These calculated values have been blurred a little, so none is exact

approximate HSE06 predicts that As on Te's site next to As on Te's site in zinc-blende CdTe (remark: a lower state of As_Te–As_Te(+1) may be missing) has an energy of the +2/+1 transition above the valence band top of 0.03 eV. approximate HSE06 gives the C_O-Cu_i pair in alpha-quartz SiO2 (remark: C_O–Cu_i(+3) may not be converged; the host may rearrange around C_O–Cu_i(+3)) an energy of the +3/+2 transition above the valence band top of 0.09 eV.